Surrogate-model predictions

R-3m As(0001) on Pm-3m PrB6(111); ML-estimated r2SCAN+rVV10; ideal work of separation 0.6 J/m²
trigonal Sb₂Te(0001)/orthorhombic Cu₂GeTe₃(101); ML-estimated r2SCAN+rVV10; ideal work of separation 0.5 J/m²
hexagonal Cd(101̄1)/tetragonal GeO₂(100); ML-estimated r2SCAN+rVV10 (remark: this method failed a lab check: work of separation); ideal work of separation 0.7 J/m²
cubic ScSb(100)/α-Al(100); ML-estimated r2SCAN+rVV10; ideal work of separation 1.2 J/m²
Ag(111) on SrMoO₃(110) (cubic perovskite structure); ML-estimated r2SCAN+rVV10 (remark: this method has passed no lab check, and failed one on pairs that react); ideal work of separation 1 J/m²
delafossite PtCoO₂(112̄0)/tetragonal HfH₂(101); ML-estimated r2SCAN+rVV10; ideal work of separation 3.3 J/m²
hexagonal PtSn(101̄0)/rhombohedral CsICl₂(112̄0); ML-estimated r2SCAN+rVV10 (remark: this method failed a lab check: work of separation); ideal work of separation 0.3 J/m²
Sr(001) on ZrO₂(111) (baddeleyite structure); ML-estimated r2SCAN+rVV10 (remark: this method failed a lab check: a work of adhesion's change between two substrates); ideal work of separation 0.8 J/m²
hexagonal V₂AlC(101̄0)/cubic TaC(100); ML-estimated r2SCAN+rVV10; ideal work of separation 1.6 J/m²
orthorhombic Si₂CN₄(100)/tetragonal MgF₂(100); ML-estimated r2SCAN+rVV10; ideal work of separation 1.4 J/m²
orthorhombic SrSnO₃(001)/double perovskite Ca₃WO₆(010); ML-estimated r2SCAN+rVV10; ideal work of separation 2.8 J/m²
monoclinic PaOBr₃(101̄)/rhombohedral NaInS₂(101̄4); ML-estimated r2SCAN+rVV10; ideal work of separation 0.2 J/m²
cubic LuMg(100)/cubic HfB₁₂(111); ML-estimated r2SCAN+rVV10; ideal work of separation 4.9 J/m²
Fm-3m Al(100) on I-4 Ni3P(110); ML-estimated r2SCAN+rVV10; ideal work of separation 2.9 J/m²
cubic Ti₂C(111)/hexagonal Hf(101̄0); ML-estimated r2SCAN+rVV10; ideal work of separation 5.1 J/m²
cubic BaNbO₃(100)/orthorhombic LaYO₃(100); ML-estimated r2SCAN+rVV10 (remark: this method failed a lab check: work of separation); ideal work of separation 1.4 J/m²
Cd(0001) on ReO₃(110) (rhenium trioxide structure); ML-estimated r2SCAN+rVV10 (remark: this method has passed no lab check, and failed one on pairs that react); ideal work of separation 0.6 J/m²
Im-3m Cr(100) on Im-3m Mo(110); ML-estimated r2SCAN+rVV10; ideal work of separation 3.9 J/m²